Surrogate-model predictions

[ML-r2SCAN] β-Ga₂O₃, Niᵢ diffusion, q=+3: migration barrier = 0.51 eV
[ML-predicted r2SCAN] monoclinic ZrO₂, Moᵢ diffusion, q=0: migration barrier = 2.58 eV